Surrogate-model predictions for real and hypothetical materials (not simulated directly)

With an ML model of a dielectric-dependent hybrid with spin–orbit coupling, we obtain for BaSn0.75Ge0.25O3/CaZrO3 on KNbO3(001) (remark: this method failed a lab check) a barrier height for electrons going from BaSn0.75Ge0.25O3 to CaZrO3 of 3.48 eV. Calculations on amorphous Fe72Ta13B15 with ML-r2SCAN (remark: a learned potential made the glass; the modulus is about 15% above a fully relaxed glass's) yield a modulus of elasticity of 164 GPa. Calculations on a-Bi2O3–Nb2O5–TiO2 (44.7 mol% Bi2O3, 30.7 mol% Nb2O5, 24.6 mol% TiO2) with ML-r2SCAN (remark: a learned potential made the glass) yield an ε(0) of 29.1. With ML-HSE06, we obtain for Sr4GeTe5 (space group I4/m) a predicted bandgap of 2.36 eV. With ML-G0W0 with spin-orbit coupling, we obtain for MgAl2GeN4 (space group Pmn21, orthorhombic) a predicted bandgap of 5.47 eV. With an ML model of a dielectric-dependent hybrid with spin–orbit coupling, we obtain for the NaNbO3–YScO3 heterointerface on BaHf0.25Ti0.75O3(001) (remark: this method failed a lab check) a barrier height for electrons going from NaNbO3 to YScO3 of 3.27 eV. Calculations on a (001) slab of Hf2TiIn3 (space group Cmmm, orthorhombic) with ML-r2SCAN yield a work function of 4.18 eV. Calculations on the hexagonal ZnO(0001)A/tetragonal AlInP2(100) [zincblende (110)] heterointerface with ML-r2SCAN+rVV10 with HSE06 band edges yield a barrier height for holes going from ZnO to AlInP2 of -1.35 eV.